formula & symmetry & system & theory & remark & result \\
\hline
amorphous SiO2/HfO2 with an oxide layer of 50% Hg and 50% U & - & - & ML-DFT-r2SCAN & a learned potential made the glass; this method failed a lab check; the HfO2 is largely crystalline & ΔV_T -0.494 V \\
AsSbTeSe glass (atomic ratio As:Sb:Te:Se = 23:7:51:19) & - & - & an ML model of a learned potential & - & mass density (ρ) 5.32 g cm⁻³ \\
Zn₃CdTe₄ & I-42m & samarium substitutional on cadmium & ML-DFT-HSE06 & further charges may be stable; 4f levels left out & ε(+/0) − E_v 1.98 eV \\
Ti4Pd8Pt8Au7 & P3m1 & - & ML-DFT-r2SCAN & - & Drude plasma energy ħΩ_p 3.18 eV \\
Co3Cr on amorphous HfO2 with 2 O/nm² between them & - & - & ML-DFT-r2SCAN & a learned potential made the glass & ideal work of separation with unrelaxed surfaces 2.54 J m⁻² \\
Ag₂Al₂TeSe₃ & C2 & fluorine substitutional on tellurium & ML-DFT-HSE06 & further charges may be stable & ε(+/0) − E_v 1.63 eV \\
a-SiO₂/a-HfO₂ interface with PO_x interlayer & - & - & ML-DFT-r2SCAN & a learned potential made the glass; this method failed a lab check; the HfO2 is largely crystalline & ΔV_T -0.478 V \\
Sc & P6₃/mmc & Si at infinite dilution & ML-DFT-r2SCAN & - & enthalpy of solution from the pure element -1.39 eV \\